Surrogate-model predictions

compound  functional  remark  interfacial work of separation [J/m2]
BaZnF₄(010)/Ba₂In₂O₅(100) stack  ML-predicted r²SCAN+rVV10  -  1.05
WB(001)/CsPbCl₃(110) stack  ML-predicted r²SCAN+rVV10  this method failed a lab check: work of separation  0.66
YCuO₂(112̄2)/MgRh₂O₄(100) stack  ML-predicted r²SCAN+rVV10  -  2.19
ZrW₂(110)/WSi₂(101) stack  ML-predicted r²SCAN+rVV10  -  4.79
KBr(110)/AlAs(110) stack  ML-predicted r²SCAN+rVV10  -  0.31
Nb₄N₅(001)/W₅Si₃(100) stack  ML-predicted r²SCAN+rVV10  -  2.48
Nb₂AlC(101̄0)/BaZnOS(110) stack  ML-predicted r²SCAN+rVV10  this method failed a lab check: work of separation  1.88
TaN(101̄0) [P6̄m2]/YNi₂(100) stack  ML-predicted r²SCAN+rVV10  -  2.76
I4/mmm TiAl3(001) on I-42d MgGeAs2(001)  ML-predicted r²SCAN+rVV10  this method failed a lab check: work of separation  2.28
Sc(0001) on a rock salt-structured NbN(110) substrate  ML-predicted r²SCAN+rVV10  this method has passed no lab check, and failed one on pairs that react  4.15
TiW(100) [bcc (100)]/Pa(110) stack  ML-predicted r²SCAN+rVV10  -  3.76
Fm-3m Cs2GeF6(110) on Fm-3m KCl(110)  ML-predicted r²SCAN+rVV10  -  0.38
Fd-3m Y2Ti2O7(100) on Fm-3m Cs2SnCl6(100)  ML-predicted r²SCAN+rVV10  -  0.58
Co(0001) on LiTaO3(10−10) (lithium niobate structure)  ML-predicted r²SCAN+rVV10  this method failed a lab check: a work of adhesion's change between two substrates  1.38
YZn(100)/PtS₂(0001) stack  ML-predicted r²SCAN+rVV10  this method failed a lab check: work of separation  2.99
SrSnO₃(010)/RuS₂(100) stack  ML-predicted r²SCAN+rVV10  -  1.15
Pt₃Ge₂(001)/RbNdS₂(0001) stack  ML-predicted r²SCAN+rVV10  this method failed a lab check: work of separation  0.44
Ru₇B₃(0001)/Nb₃B₄(001) stack  ML-predicted r²SCAN+rVV10  -  5.33
TiH₂(101)/HfB₂(101̄1) stack  ML-predicted r²SCAN+rVV10  -  2.75
SnS₂(0001)/tetragonal GeO₂(110) stack  ML-predicted r²SCAN+rVV10  -  0.25
TaB(001)/In₂Ge₂O₇(111) stack  ML-predicted r²SCAN+rVV10  this method failed a lab check: work of separation  3.06
Zn(0001) on a V-ended A15-structured V₃Si(001) substrate  ML-predicted r²SCAN+rVV10  this method has passed no lab check, and failed one on pairs that react  2.97
LaPb₃(100)/Ba₂OTe(001) stack  ML-predicted r²SCAN+rVV10  this method failed a lab check: work of separation  0.77
fcc Co(100)/CaBr₂(010) stack  ML-predicted r²SCAN+rVV10  this method failed a lab check: work of separation  0.64